Approximate values: calculated results with some random noise added.

The trap level E$_{t}$ − E$_{v}$ (+1/0) that approximate r²SCAN assigns to Al$_{\mathrm{Si}}$–Te$_{\mathrm{Si}}$ in diamond cubic silicon (No. 227) is 0.6 eV.
Evaluating the trap level E$_{t}$ − E$_{v}$ (-2/-3) for Ba$_{\mathrm{Hf}}$–V$_{\mathrm{O}}$ in baddeleyite-type hafnium oxide with approximate r²SCAN gives about 5.0 eV.
In approximate HSE06, the metastable trap depth E$_{c}$ − E$_{t}$ (+5/+4) associated with Al$_{\mathrm{Ti}}$–N$_{\mathrm{O}}$ in anatase (titanium dioxide) is 2.33 eV.
With the approximate HSE06 + SOC functional, the VBO (InP − In$_{0.1875}$Al$_{0.6875}$Ga$_{0.125}$As) for the interface of indium phosphide with In$_{0.1875}$Al$_{0.6875}$Ga$_{0.125}$As on InP(001) works out to about -0.31 eV.
[approximate r²SCAN] The barrier to migration in the [0 0 1] direction for C$_{\mathrm{i}}$ migration in β-silicon nitride (q=-2) is about 1.5 eV.
In approximate r²SCAN, the segregation energy relative to bulk germanium associated with the GaAs/Ge(110) heterojunction with Sn replacing an interfacial Ge atom (0.73×10¹⁴ per cm²) is about -0.11 eV.
Based on approximate HSE06, the pairing energy for neutral defects (energy cost of separating the pair) for C$_{\mathrm{O}}$–H$_{\mathrm{i}}$ in ordered Hf$_{0.5}$Zr$_{0.5}$O$_{2}$ (No. 7, an ordered alloy) is estimated at about 4.00 eV.
The approximate r²SCAN functional places the pairing energy for Be$_{\mathrm{Si}}^{×}$ + P$_{\mathrm{C}}^{•}$ -> (Be$_{\mathrm{Si}}$-P$_{\mathrm{C}}$)$^{•}$ (energy cost of separating the pair) for Be$_{\mathrm{Si}}$–P$_{\mathrm{C}}$ in 4H-silicon carbide (No. 186) at 0.75 eV.
According to approximate r²SCAN, the pairing energy for V$_{\mathrm{Si}}$′′ + F$_{\mathrm{i}}$′ -> (V$_{\mathrm{Si}}$-F$_{\mathrm{i}}$)′′′ (energy cost of separating the pair) for a vacancy of Si next to interstitial F in 4H-SiC (P63mc) (remark: v_Si–F_i can rearrange into a lower defect; v_Si can rearrange into a lower defect) equals about 1.41 eV.
System: C in a void of the film (site 1, with 3 Si as neighbours) at a contact of amorphous Co0.50Si0.50 on Si, sample 1; functional: approximate HSE06 + SOC; n-SBH change: -0.15 eV.
At the approximate r²SCAN level, the trap level E$_{t}$ − E$_{v}$ (0/-1) for Sc$_{\mathrm{Al}}$–Sc$_{\mathrm{Al}}$ in wurtzite aluminum nitride is about 4.22 eV.
At the approximate r²SCAN level, the highest saddle-point energy for solute jumps for the Ga–vacancy pair moving on the Ni sublattice in orthorhombic nickel monosilicide is about 0.3 eV.
With the approximate r²SCAN functional, the segregation energy E$_{seg}$ from the GaAs interior for Mg substituting for Al or Ga at the Al$_{0.5}$Ga$_{0.5}$As/GaAs(001) interface (1.56×10¹⁴ per cm²) works out to about 0.09 eV.
For zirconium nitride bromide/BiClTe bilayer (remark: this method failed a lab check: barrier for holes), we find the approximate r2SCAN+rVV10 with HSE06 band edges VBO (BiClTe − ZrNBr) to be about 1.5 eV.
